# Neural-network predictions for possibly hypothetical materials (not calculations)

Dy(10-10) (P63/mmc)/GeO2(10-10) (P3121) contact by ML-r2SCAN+rVV10 with HSE06 band edges (remark: this method failed a lab check; 4f levels left out) -> n-type SBH 0.30 eV
Mo5Si3(101) (I4/mcm)/MgAl2Se4(0001) (R-3m) contact by ML-r2SCAN+rVV10 with HSE06 band edges (remark: this method failed a lab check) -> n-type SBH 0.25 eV
DyH2(111) (Fm-3m)/AgCl(100) (Fm-3m) contact by ML-r2SCAN+rVV10 with HSE06 band edges (remark: this method failed a lab check; 4f levels left out) -> n-type SBH 0.04 eV
CoSi2(111) (Fm-3m)/Ba3As2O8(0001) (R-3m) contact by ML-r2SCAN+rVV10 with HSE06 band edges (remark: this method failed a lab check) -> n-type SBH 4.51 eV
TiSi2(111) (Fddd)/CsICl2(0001) (R-3m) contact, coincidence cell 4 by ML-r2SCAN+rVV10 with HSE06 band edges (remark: this method failed a lab check) -> n-type SBH 1.84 eV
NbAs(001) (I41md)/Ca3Ti2O7(100) (Cmc21) contact by ML-r2SCAN+rVV10 with HSE06 band edges (remark: this method failed a lab check) -> n-type SBH 0.25 eV
TaO2(100) (P42/mnm)/KLuS2(10-14) (R-3m) contact by ML-r2SCAN+rVV10 with HSE06 band edges (remark: this method failed a lab check) -> n-type SBH 1.05 eV
Pm-3m RuAl(110) on I4/mmm Sr2TiO4(001) by ML-r2SCAN+rVV10 with HSE06 band edges (remark: this method failed a lab check) -> n-type SBH 0.36 eV
TaSi2(0001) (P6422)/In6S7(001) (P21/m) contact by ML-r2SCAN+rVV10 with HSE06 band edges (remark: this method failed a lab check) -> n-type SBH 0.13 eV
Pnnm NiSb2(010) on P63mc CdBr2(0001) [4H polytype] by ML-r2SCAN+rVV10 with HSE06 band edges (remark: this method failed a lab check) -> n-type SBH 0.68 eV
VP(10-10) (P63/mmc)/AgIn5Se8(001) (P-42m) contact by ML-r2SCAN+rVV10 with HSE06 band edges (remark: this method failed a lab check) -> n-type SBH 0.15 eV
ZrTe2(0001) (P-3m1)/Si3N4(0001) (P63/m) contact by ML-r2SCAN+rVV10 with HSE06 band edges (remark: this method failed a lab check) -> n-type SBH 4.99 eV
Nb(110) (Im-3m)/BaAgP(0001) (P63/mmc) contact by ML-r2SCAN+rVV10 with HSE06 band edges (remark: this method failed a lab check) -> n-type SBH 0.93 eV
Fm-3m Pt(111) on Pnnm CaCl2(010) by ML-r2SCAN+rVV10 with HSE06 band edges (remark: this method failed a lab check) -> n-type SBH 3.95 eV
P21/m ZrTe3(001) on R-3c Al2O3(01-12) by ML-r2SCAN+rVV10 with HSE06 band edges (remark: this method failed a lab check) -> n-type SBH 5.23 eV
Fm-3m Au(100) on P-4m2 Si3Ge(110) [diamond structure (100)] by ML-r2SCAN+rVV10 with HSE06 band edges (remark: this method failed a lab check) -> n-type SBH 0.50 eV